| Formula | Symmetry | Functional | Enthalpy of formation [eV/atom] |
|---|---|---|---|
| tetragonal Cd21 Ge1 Ni14 O37 | P-4 | ML-r2SCAN meta-GGA | -1.21 |
| cubic potassium cobalt germanide KCoGe | P2_13 | ML-r2SCAN meta-GGA | 0.08 |